Estimated by a model fitted to DFT

Q: What does ML-estimated r2SCAN+rVV10 give for C2/m Al2O3(100) on Fm-3m SnTe(100)?
A: The interface separation energy is 0.31 J/m^2.

Q: What does ML-estimated r2SCAN+rVV10 give for ScB$_2$ (10$\bar{1}$1) on AuSn$_4$ (010)?
A: The interface separation energy is 1.79 J/m^2.

Task: estimate the ML-estimated r2SCAN+rVV10 result for LiPb (10$\bar{1}$1) on Pa (110).
Answer: interface separation energy 2.71 J/m^2

Task: estimate the ML-estimated r2SCAN+rVV10 result for Sr$_3$Sn$_2$O$_7$ (100) on LiZnP (110).
Answer: interface separation energy 0.78 J/m^2

Task: estimate the ML-estimated r2SCAN+rVV10 result for Cmcm Hf3AlN(010) on Pm-3m LaZn(110).
Answer: interface separation energy 2.82 J/m^2

Q: What does ML-estimated r2SCAN+rVV10 give for TiN (100) on NbB (111)?
A: The interface separation energy is 2.33 J/m^2.

Q: What does ML-estimated r2SCAN+rVV10 give for P-3m1 ZrSe2(0001) on Pnma SnS(100)?
A: The interface separation energy is 0.36 J/m^2.

Task: estimate the ML-estimated r2SCAN+rVV10 result for Ag (111) on CoAl (100).
Answer: interface separation energy 2.98 J/m^2

Task: estimate the ML-estimated r2SCAN+rVV10 result for rhombohedral KSmS2(10-11) grown on tetragonal Cu2ZnGeS4(110).
Answer: interface separation energy 0.6 J/m^2

Task: estimate the ML-estimated r2SCAN+rVV10 result for Au (111) on XeF$_3$ (10$\bar{1}$) (remark: this method failed a lab check: work of separation).
Answer: interface separation energy 0.3 J/m^2

Task: estimate the ML-estimated r2SCAN+rVV10 result for NbO (100) on Zr$_2$Si (101).
Answer: interface separation energy 3.12 J/m^2

Q: What does ML-estimated r2SCAN+rVV10 give for Na (111) on ScNbO$_4$ (010) (remark: this method failed a lab check: work of separation)?
A: The interface separation energy is 0.7 J/m^2.

Task: estimate the ML-estimated r2SCAN+rVV10 result for ZrB$_2$ (0001) on ZrSi$_2$ (021).
Answer: interface separation energy 3.92 J/m^2

Task: estimate the ML-estimated r2SCAN+rVV10 result for a Pt (111)/NiGe (011) (MnP structure) stack (remark: this method has passed no lab check, and failed one on pairs that react).
Answer: work of interfacial separation per unit area 3.43 J/m^2

Q: What does ML-estimated r2SCAN+rVV10 give for CoB (110) on Fe (100)?
A: The interface separation energy is 4.56 J/m^2.

Q: What does ML-estimated r2SCAN+rVV10 give for P63/m Nb3Se4(10-10) on Fm-3m HoN(100) (remark: this method failed a lab check: work of separation)?
A: The interface separation energy is 1.53 J/m^2.

Task: estimate the ML-estimated r2SCAN+rVV10 result for PtSn (10$\bar{1}$0) on Ti$_3$SiC$_2$ (0001).
Answer: interface separation energy 3.49 J/m^2

Task: estimate the ML-estimated r2SCAN+rVV10 result for Ru (0001) on ZnTiO$_3$ (0001) (remark: this method failed a lab check: work of separation).
Answer: interface separation energy 1.38 J/m^2

Task: estimate the ML-estimated r2SCAN+rVV10 result for BaNb$_7$O$_9$ (001) on TiSi$_2$ (010) (Fddd).
Answer: interface separation energy 0.98 J/m^2

Task: estimate the ML-estimated r2SCAN+rVV10 result for Ag (110) on LaOF (101) (remark: this method failed a lab check: work of separation).
Answer: interface separation energy 0.71 J/m^2

Task: estimate the ML-estimated r2SCAN+rVV10 result for P6/mmm NbB2(11-20) on Fm-3m BaO(100) (remark: this method failed a lab check: work of separation).
Answer: interface separation energy 1.39 J/m^2

Q: What does ML-estimated r2SCAN+rVV10 give for MoSi$_2$ (101) on Sr$_2$NBr (0001) (remark: this method failed a lab check: work of separation)?
A: The interface separation energy is 0.32 J/m^2.

Q: What does ML-estimated r2SCAN+rVV10 give for Pm-3m LaAlO3(110) on Fd-3m La2Zr2O7(110)?
A: The interface separation energy is 1.44 J/m^2.

Q: What does ML-estimated r2SCAN+rVV10 give for LiTl (110) on Ba$_3$MgNb$_2$O$_9$ (11$\bar{2}$0) (remark: this method failed a lab check: work of separation)?
A: The interface separation energy is 1.04 J/m^2.

Q: What does ML-estimated r2SCAN+rVV10 give for ZrSi (001) on ScPdSb (110) (remark: this method failed a lab check: work of separation)?
A: The interface separation energy is 2.04 J/m^2.

Task: estimate the ML-estimated r2SCAN+rVV10 result for Pm-3m HoTl(110) on Pm-3m ScRh3(111).
Answer: interface separation energy 3.31 J/m^2

Task: estimate the ML-estimated r2SCAN+rVV10 result for Pt (111) on V$_3$Sb (100).
Answer: interface separation energy 4.79 J/m^2

Q: What does ML-estimated r2SCAN+rVV10 give for a Ni (001)/B-terminated ZrB$_2$ (0001) (aluminium diboride structure) stack (remark: this method has passed no lab check, and failed one on pairs that react)?
A: The work of interfacial separation per unit area is 5.54 J/m^2.

Task: estimate the ML-estimated r2SCAN+rVV10 result for MnPt (110) on Bi$_2$O$_3$ (010) (remark: this method failed a lab check: work of separation).
Answer: interface separation energy 1.26 J/m^2

Task: estimate the ML-estimated r2SCAN+rVV10 result for MoP$_2$ (111) on Gd$_2$BiO$_2$ (001).
Answer: interface separation energy 2.6 J/m^2

Task: estimate the ML-estimated r2SCAN+rVV10 result for P-3m1 Ta2C(10-10) on Fm-3m ErSb(100).
Answer: interface separation energy 2.86 J/m^2

Task: estimate the ML-estimated r2SCAN+rVV10 result for perovskite CaSnO$_3$ (010) on CaF$_2$ (110).
Answer: interface separation energy 1.19 J/m^2